Surrogate-model predictions

monoclinic ZrO2 in P2_1/c, vanadium at an interstitial site paired with a W-for-Zr substitution
functional: surrogate DFT-HSE06
remark: shallow levels aren't counted
(3-/2-) charge transition level above the VBM: 5.2 eV

wurtzite AlN, Sr_Al-V_N complex
functional: ML-HSE06
binding energy associated with Sr_Al(-1) + v_N(-1) → Sr_Al–v_N(-2): 1.3 eV

monoclinic HfO2, N on the O sublattice directly beside a vacant O site
functional: surrogate HSE06
binding energy evaluated at the host's own trapped hole's level: -1.52 eV

hexagonal BN, complex of Zr at a B site and interstitial Co
functional: surrogate HSE06
pair binding energy at total charge -1: 1.86 eV

zincite (ZnO), substitutional C on the O sublattice paired with a P atom occupying a Zn site
functional: ML-predicted HSE06
remark: shallow levels aren't counted
charge transition level (+3/+2) below the conduction band minimum: 2.19 eV

Ga2O3 in C2/m, Sc migration by the interstitial mechanism, β-phase, charge +3
functional: ML-r2SCAN
energy barrier for diffusion (excluding formation): 0.85 eV

diamond, interstitial Cu next to interstitial Mn
functional: ML-estimated HSE06
neutral binding energy: 2.97 eV

α-Al2O3, In on Al's site next to Sn on Al's site
functional: ML-predicted HSE06
binding energy of the complex formed via In_Al(0) + Sn_Al(+1) → In_Al–Sn_Al(+1): 0.03 eV